Surrogate-model predictions

Crystal; Functional; Interface separation energy [J/m^2]
P-43m Cu3NbSe4(100) on F-43m GaP(110); estimated r2SCAN+rVV10; 0.6
Fddd Ag2SO4(001) on Pna21 MgGeN2(010); estimated r2SCAN+rVV10; 1.2
Pt (100) deposited on HoRh (111); estimated r2SCAN+rVV10; 4.5
cubic La (100) deposited on Ca (100); estimated r2SCAN+rVV10; 1.1